Output of a DFT surrogate for real and hypothetical materials

- Y2Ru2Zn [No. 71], (Ru_Zn + Zn_Ru) defect complex, charge: 0: ML-r2SCAN meta-GGA site-exchange energy for two neighboring atoms 0.51 eV
- SrHgGeSe4 [No. 40]: ML-r2SCAN+rVV10 modulus of rigidity 17.7 GPa
- Rb2GdFeO4 [No. 164]: ML-HSE06 hybrid DFT predicted bandgap 3.74 eV
- Ta3AlNi4Pt4 [No. 162]: ML-r2SCAN meta-GGA predicted bandgap 0.00 eV
- film of TaRu(101) on Bi2Se3O10(110): ML-r2SCAN+rVV10 (remark: this method failed a lab check) ideal work of separation 3.61 J m⁻²
- non-crystalline 42.3SiO2-17.9La2O3-29.5ZrO2-10.3Nb2O5 (mol%): ML-r2SCAN with HSE06's shift (remark: a learned potential made the glass; this method failed a lab check) predicted Tauc gap 4.79 eV
- Tl in Ta at 850 K: ML-r2SCAN meta-GGA free energy of grain boundary segregation -0.51 eV
- Al3Mn gate on a-Al2O3: ML-r2SCAN meta-GGA (remark: a learned potential made the glass) unrelaxed work of separation 1.34 J m⁻²
- β-AlxIn1−xGaO3 (x = 0.75)/β-AlGaO3 interface, coherently strained to (001)-oriented β-Al1.25In0.25Ga0.5O3: an ML model of a dielectric-dependent hybrid + spin-orbit coupling (remark: this method failed a lab check) valence band offset (first layer relative to the second layer) 0.11 eV
- CaAcAsH2(130) [No. 63]: ML-r2SCAN meta-GGA surface energy σ 0.66 J m⁻²
- Al(111)–1L-GeS interface: ML-r2SCAN+rVV10 with HSE06 band edges (remark: this method failed a lab check) φBn 0.90 eV
- YAu contact to diamond(111): ML-r2SCAN with HSE06 band edges (remark: this method failed a lab check) φBn 4.20 eV